Learned estimates of DFT results for real and hypothetical materials

amorphous SnWGaOx (Sn:W:Ga = 47:33:20) by ML-r2SCAN+rVV10 (remark: a learned potential made the glass) => average cation coordination 5.33
amorphous Al-Y-Sr-O-N (cation ratio Al:Y:Sr = 54:32:14, N/(N+O) = 0.08) by ML-r2SCAN+rVV10 (remark: a learned potential made the glass) => average cation coordination 5.19
amorphous niobium zirconium oxide (Zr/(Nb+Zr) = 0.1) by ML-r2SCAN+rVV10 (remark: a learned potential made the glass) => average cation coordination 5.64
amorphous Hf38Te34Ta19Al9 oxide by ML-r2SCAN+rVV10 (remark: a learned potential made the glass) => average cation coordination 5.24